Machine-learning estimates, not calculations

## diamond, Ba occupying one C site next to one Al atom in place of a host C atom
ML-HSE06 results
fixed-charge binding energy (q = -1): 3.64 eV

## α-quartz SiO2 (space group P3221), copper atom at an interstitial site beside germanium replacing a silicon atom
ML-predicted HSE06 results
fixed-charge binding energy for Ge_Si(0) + Cu_i(+2) → Ge_Si–Cu_i(+2): 0.04 eV

## monoclinic ZrO2 (space group P21/c), S-on-O substitution as a nearest neighbour of substitutional Mg on the Zr site
estimated HSE06 results
binding energy (positive if they attract) (Mg_Zr(-2) + S_O(+2) → Mg_Zr–S_O(0)): 1.92 eV

## o-HfO2 (space group Pca21), Mg_Hf substitutional defect and one Cu atom in an interstitial position side by side
ML-predicted HSE06 results
complex binding energy, Mg_Hf(-2) + Cu_i(+1) → Mg_Hf–Cu_i(-1): 0.99 eV

## zinc-blende GaAs, nearest-neighbor pair of a Na atom at an interstitial site and Si replacing a Ga atom
surrogate HSE06 results
binding energy (attraction positive) for Si_Ga(+1) + Na_i(+1) → Si_Ga–Na_i(+2): -0.37 eV

## wurtzite GaN (space group P63mc), Ca on Ga's site next to Sb on Ga's site
ML-estimated HSE06 results
binding energy of the +1 complex: 0.93 eV

## 4H-SiC (space group P63mc), complex of Sn substituting for Si and the Ge-on-C substitution at nearest-neighbour separation
ML-HSE06 results
energy lowering upon pairing, Ge_C(0) + Sn_Si(0) → Ge_C–Sn_Si(0): -0.38 eV

## bixbyite Y2O3, single Na interstitial and an extra K atom between lattice sites on neighbouring sites
ML-estimated HSE06 results
binding energy (positive if they attract) (K_i(+1) + Na_i(+1) → K_i–Na_i(+2)): -0.18 eV

## wurtzite ZnO, Sc on Zn's site next to interstitial Cu
ML-predicted HSE06 results
binding energy (positive if they attract) (Sc_Zn(+1) + Cu_i(+2) → Sc_Zn–Cu_i(+3)): -1 eV

## monoclinic Ga2O3, nearest-neighbor pair of yttrium substituting for gallium and a beryllium atom occupying a gallium site
ML-estimated HSE06 results
binding energy evaluated at the conduction band's bottom: 0.26 eV

## alpha-Al2O3 (space group R-3c), vacancy on the Al site next to an O interstitial
ML-predicted HSE06 results
complex binding energy, v_Al(-1) + O_i(0) → v_Al–O_i(-1): 2.64 eV

## wurtzite AlN (space group P63mc), Mo substituting for Al next to a single Li atom replacing Al
surrogate HSE06 results
binding energy at E_F = the valence band's top: 0.05 eV